Li2GaBS4 (space group I-4), (102) surface by ML-r2SCAN+rVV10 → specific surface energy 0.7 J m-2
VP4 in contact with AlN(000-1) by ML-r²SCAN → interfacial energy 2.1 J m-2
ReSi in contact with AlSb(110) by ML-r²SCAN → interfacial energy 1.4 J m-2
rhombohedral ScAgSe2 (space group R-3m) by ML-r2SCAN+rVV10 → electron band mass 0.8 m_0